Estimated by a model fitted to DFT

surrogate HSE06 run on bixbyite In2O3 in Ia-3, F_i-K_i complex (remark: shallow levels aren't counted) finished: +1/0 thermodynamic level (from VBM) = 0.58 eV
ML-predicted HSE06 run on bulk hexagonal BN, Nb at a B site paired with an O atom occupying a N site (remark: shallow levels aren't counted) finished: transition level above valence band (0/-1) = 3.97 eV